K$_{0.5}$Na$_{0.5}$Nb$_{0.5}$Sb$_{0.5}$O$_3$–La$_{0.5}$Y$_{0.5}$ScO$_3$ heterointerface on SrZr$_{0.5}$Hf$_{0.5}$O$_3$(001) by an ML model of a dielectric-dependent hybrid + SOC (remark: this method failed a lab check) → CBO (La$_{0.5}$Y$_{0.5}$ScO$_3$ − K$_{0.5}$Na$_{0.5}$Nb$_{0.5}$Sb$_{0.5}$O$_3$) 2.23 eV
Ta$_2$Se (001) on a BaSb$_2$O$_6$ (10$\bar{1}$2) substrate by ML-r2SCAN+rVV10 with HSE06 band edges (remark: this method failed a lab check) → electron barrier height 0.73 eV
Rh$_6$VTi$_5$ in Immm, (051) surface plane by ML-RPBE → DFT (RPBE) adsorption energy for H* -0.67 eV
ordered GaAs$_{0.875}$Sb$_{0.125}$ in F$\bar{4}$3m, antimony self-interstitial ($\mathrm{Sb_{i}}$), in the growth that favours it most by ML-r2SCAN with HSE06 band edges (remark: further charges may be stable) → defect formation energy at mid-gap 4.04 eV
Mg$_3$W/a-HfO$_2$, interfacial oxygen 4.5 nm⁻² by ML-r²SCAN (remark: a learned potential made the glass) → unrelaxed W$_{ad}$ 3.10 J/m2
a-Se$_{0.91}$S$_{0.09}$ by ML-r2SCAN+rVV10 (remark: a learned potential made the glass) → energy of formation 0.10 eV/atom
monolayer BiOBr on Ta(110) by ML-r2SCAN+rVV10 → work per unit area to rigidly separate the interface 0.65 J/m2
bilayer TaVSe4 by ML-r2SCAN+rVV10 (remark: this method failed a lab check) → separation work 0.338 J/m2
Si$_3$Te$_2$Se in P$\bar{3}$m1 by ML-r2SCAN+rVV10 → formation energy per atom 0.13 eV/atom
K$_{0.5}$Ag$_{0.5}$TaO$_3$–PbHfO$_3$ heterointerface on SrHf$_{0.25}$Ti$_{0.75}$O$_3$(001) by an ML model of a dielectric-dependent hybrid + SOC (remark: this method failed a lab check) → CBO (PbHfO$_3$ − K$_{0.5}$Ag$_{0.5}$TaO$_3$) 0.33 eV
MgZn3Se4 in P-43m, Cr on Mg's site by ML-HSE06 (remark: further charges may be stable) → charge-state transition level (0/1+) referenced to the VBM 0.67 eV
Ag$_4$Sc$_3$YTe$_6$Se$_2$ in C2/m by ML-r2SCAN+rVV10 → formation energy per atom -1.05 eV/atom
Sr$_2$BaO$_3$ in Immm, sodium substituting for strontium (NaSr) by ML-r2SCAN with HSE06 band edges (remark: further charges may be stable) → charge-state transition level (1-/0) referenced to the VBM 0.57 eV
W in Im-3m, dilute Au solute by ML-r²SCAN → solution enthalpy referenced to the pure solute element 2.01 eV
InTl$_2$P$_6$S$_{12}$I$_3$ in C2/m by ML-HSE06+D3 → estimated energy band gap 2.58 eV
NiTl/a-HfO$_2$ by ML-r²SCAN (remark: a learned potential made the glass) → unrelaxed W$_{ad}$ 0.32 J/m2